a (0 1 0)-oriented AlHF2 surface (Cc) (from the bulk band edges) was studied in ML-r2SCAN, where its ionization potential (IP) equals 8.94 eV.
Within ML-HSE06, the (001) surface of Na2MoO4 (Pnma) (from the bulk band edges) is found to have an ionization potential (IP) of 7.80 eV.